In5ScCu4 (P4/mmm) by ML-r2SCAN → reflectance (650 nm) 68.3 %
Cr2VMg2Li5F18 (C2/m) by ML-r2SCAN+U → largest spin moment within a sphere 2.56 μB
AlAgTeS (Cc) by ML-r2SCAN+rVV10 → density 4.84 g/cm³
ZnSiAs2 (I-42d) by ML-r2SCAN → ionic permittivity 1.49
Cu2LuDyO4 (R-3m) by ML-r2SCAN+U, of the electrons alone, at long wavelengths → refractive index 2.14
Zn2CoO9Na2 (I4cm) by ML-r2SCAN+U → isochoric specific heat at 298 K 0.716 J/(g K)
Ta6H17GeN3S3 (R-3m) by ML-r2SCAN → r2SCAN gap without the coupling 0.82 eV
Rh3Ca2Sr2O12 (Im-3m) by ML-r2SCAN → Poisson ratio 0.286
Sn4IrRh2 (C2/m) by ML-r2SCAN → unscreened plasma energy of free electrons 4.26 eV
Zr4IrSe5 (I4/mmm) by ML-r2SCAN → plasmonic quality −ε1/ε2 at 633 nm 0.00
Ga35LiN36 (P3m1) by ML-r2SCAN → cohesive energy 4.43 eV/atom
Ga14MgTe2Se11S3 (Pm) by ML-r2SCAN+rVV10 → elastic constant (C44) 14.0 GPa